Surrogate-model predictions for possibly hypothetical materials (not first-principles results):

Q: What does ML-r²SCAN+U give for CuMoO₃ (R3̄m, No. 166)?
A: The enthalpy of formation is -1.47 eV per atom.